Estimates for ideal, clean interfaces

- P63/mmc Ta4AlC3(0001) on Pm-3m CoAl(110): estimated r2SCAN+rVV10 work of separation 4.8 J/m2
- α-MoB-structured WB(110) with a Re(0001) overlayer: estimated r2SCAN+rVV10 (remark: this method has passed no lab check, and failed one on pairs that react) work of separation 4.5 J/m2
- rock-salt NiO(100) on a rhombohedral B6P(10-11) substrate: estimated r2SCAN+rVV10 work of separation 1.4 J/m2
- Al2O3(01−12) (corundum type) with a Ce(111) overlayer: estimated r2SCAN+rVV10 (remark: this method failed a lab check: a work of adhesion's change between two substrates) work of separation 1.6 J/m2
- hexagonal TaB2(10-12) on a hexagonal Na3Sb(0001) substrate: estimated r2SCAN+rVV10 (remark: this method failed a lab check: work of separation) work of separation 1.3 J/m2
- cubic NiMnSb(111) on a cubic Tl2PtCl6(111) substrate: estimated r2SCAN+rVV10 (remark: this method failed a lab check: work of separation) work of separation 1.7 J/m2
- Fd-3m La2Zr2O7(110) on Fm-3m CaF2(110): estimated r2SCAN+rVV10 work of separation 1 J/m2
- sinoite-structured Si2N2O(010) with a Pt3Sn(111) overlayer: estimated r2SCAN+rVV10 (remark: this method failed its lab check) work of separation 2 J/m2
- Fdd2 Sr3As4(110) on Pbam PbZrO3(001): estimated r2SCAN+rVV10 work of separation 1 J/m2
- rock-salt KF(100) on a cubic ZnGa2O4(100) substrate: estimated r2SCAN+rVV10 work of separation 0.5 J/m2
- MoSi2-type TaNi2(110) on a tetragonal Cs2HgO2(110) substrate: estimated r2SCAN+rVV10 (remark: this method failed a lab check: work of separation) work of separation 2.6 J/m2
- Fm-3m ScS(100) on Pnma MoGe2(001): estimated r2SCAN+rVV10 work of separation 1.8 J/m2